Estimated by a model fitted to DFT

Task: estimate the estimated r2SCAN+rVV10 result for cubic TbZn(100)/orthorhombic chromium monoboride (021).
Answer: ideal work of separation 4.44 J/m2

Task: estimate the estimated r2SCAN+rVV10 result for orthorhombic LaRh(001)/orthorhombic gallium(100).
Answer: ideal work of separation 2.31 J/m2

Q: What does estimated r2SCAN+rVV10 give for cubic barium oxide (100)/monoclinic titanium trisulfide (001)?
A: The ideal work of separation is 0.47 J/m2.

Task: estimate the estimated r2SCAN+rVV10 result for cubic thorium monoselenide (100)/tetragonal Ti4O5(001).
Answer: ideal work of separation 1.2 J/m2

Q: What does estimated r2SCAN+rVV10 give for monoclinic Sr2Ru3O10(10-1)/tetragonal CZTSe(001) (remark: this method failed a lab check: work of separation)?
A: The ideal work of separation is 1.12 J/m2.

Task: estimate the estimated r2SCAN+rVV10 result for tetragonal copper gallium sulfide (101)/hexagonal boron nitride (0001).
Answer: ideal work of separation 0.27 J/m2

Q: What does estimated r2SCAN+rVV10 give for titanium disilicide (010) (Cmcm)/tetragonal Sr2ZnN2(110) (remark: this method failed a lab check: work of separation)?
A: The ideal work of separation is 2.49 J/m2.

Task: estimate the estimated r2SCAN+rVV10 result for P63/mmc Ti(0001) on Im-3m Ta(100).
Answer: ideal work of separation 4.39 J/m2

Task: estimate the estimated r2SCAN+rVV10 result for tetragonal iron platinum (001)/rhombohedral HgIn(11-20).
Answer: ideal work of separation 2.69 J/m2

Q: What does estimated r2SCAN+rVV10 give for cubic cesium hexachloroplatinate (100)/cubic cesium hexachloroplumbate(IV) (100)?
A: The ideal work of separation is 0.48 J/m2.

Q: What does estimated r2SCAN+rVV10 give for the nickel(001)/tantalum hemicarbide (01−12) (anti-CdI2 structure) interface (remark: this method has passed no lab check, and failed one on pairs that react)?
A: The ideal work of separation is 4.39 J/m2.

Task: estimate the estimated r2SCAN+rVV10 result for Im-3m Na(100) on I-42d CuAlTe2(001) (remark: this method failed a lab check: work of separation).
Answer: ideal work of separation 1.26 J/m2